| compound | space group | functional | result |
|---|---|---|---|
| GaAl2As3 | P21/m | ML-r²SCAN+rVV10 and r²SCAN | frequency of the most intense IR-active phonon 343 cm^-1 |
| monoclinic Y₂InSe₄Cl | C2/m, monoclinic | ML-r²SCAN+rVV10 shifted to the HSE06 gap | photon energy hν at the 1 per micron onset of direct absorption 2.40 eV |
| Sr4InGe3 | Pmm2 | ML-r2SCAN | elastic stiffness C11 81 GPa |
| orthorhombic RaCdSiSe₄ | Fdd2, orthorhombic | ML-HSE06 | predicted Eg^SOC 3.06 eV |
| triclinic LiNpH₂Br₈ | P1̄, triclinic | ML-r²SCAN+rVV10 shifted to the HSE06 gap | zero-frequency electronic refractive index 1.98 |
| Mg4AuAl3 | P4/mmm | ML-r2SCAN | negative ratio of transverse to axial strain 0.328 |
| tetragonal CaMnAl₅ | P4/mmm, tetragonal | ML-r2SCAN | bulk modulus (K) 66 GPa |
| Pd₃Sn(110)/InP(100), lattice match 2 | - | ML-r²SCAN+rVV10 | interface dipole potential -0.66 eV |